{"compound": "CuPd(110) on InTaO4(−111) (wolframite structure)", "method": "ML-r2SCAN+rVV10", "remark": "this method failed a lab check", "interfacial work of adhesion (bounded above by 2γ of the metal) [J/m^2]": 1.3}
{"compound": "Cr(110) on BaWO4(101) (scheelite structure)", "method": "ML-r2SCAN+rVV10", "remark": "this method failed a lab check", "interfacial work of adhesion (bounded above by 2γ of the metal) [J/m^2]": 0.8}
{"compound": "Au(111) on La2SiO5(−101) (X1 oxyorthosilicate structure)", "method": "ML-r2SCAN+rVV10", "remark": "this method failed a lab check", "interfacial work of adhesion (bounded above by 2γ of the metal) [J/m^2]": 0.7}
{"compound": "Zn(0001)/ZnTiO3(10−14)", "method": "ML-r2SCAN+rVV10", "remark": "this method failed a lab check", "interfacial work of adhesion (bounded above by 2γ of the metal) [J/m^2]": 0.6}